## Ra2RhF7 (space group P2_1/c), (100) surface plane, from the bulk band edges
ML-HSE06 results
ionization energy: 6.60 eV

## K3HoCl6 (space group P2_1/c), (11-2) surface plane, from the bulk band edges
ML-r²SCAN+rVV10 results
remark: 4f levels left out
ionization energy: 7.62 eV

## Cs2PrF5 (space group Pnma), (101) surface, from the bulk band edges
ML-r2SCAN results
remark: 4f levels left out
ionization energy: 7.25 eV

## SrCuO2 (space group P42/mmc), (001) surface, from the bulk band edges
ML-HSE06 results
ionization energy: 3.00 eV